# Machine-learning estimates for real and hypothetical materials

Calculations on the AgTa₀.₇₅Sb₀.₂₅O₃/PbSnO₃ heterojunction on SrTiO₃(001) with an ML model of a dielectric-dependent hybrid + spin-orbit coupling (remark: this method failed a lab check) yield a valence-band offset (AgTa₀.₇₅Sb₀.₂₅O₃ minus PbSnO₃) of -0.10 eV. Calculations on Cs1 F6 In1 Mg1 in Imma with ML-DFT (r2SCAN) (remark: without LO-TO splitting) yield a maximum zone-center phonon frequency (no LO-TO splitting) of 585 cm-1. With ML-DFT (r2SCAN), we obtain for Mg20 O28 Si3 V2 in R3̄m a predicted band gap Eg of 1.63 eV. With ML-DFT (r2SCAN), we obtain for Co3 La2 Mn3 Sn2 Zr2 in P6̄ an E_form of -0.26 eV atom⁻¹. Calculations on As32 Be16 Ge15 V1 in P4̄ with ML-DFT (r2SCAN) yield an optical permittivity ε_opt of 11.7. With ML-r²SCAN+rVV10 with HSE06 band edges, we obtain for the V_H defect in SrAgH₁₂C₁₆O₆ in Cm (remark: further charges may be stable) an E(0/-) - E_VBM of 2.60 eV. Calculations on CaNb₂O₆(100) grown on Ag₂ZnSnS₄(001) with ML-r²SCAN+rVV10 with HSE06 band edges yield a valence-band offset (CaNb₂O₆ minus Ag₂ZnSnS₄) of -1.84 eV. Calculations on Zn(101̄0)/1L-HfSe₂ with ML-r²SCAN+rVV10 yield a work of separation without relaxation of 0.43 J/m^2.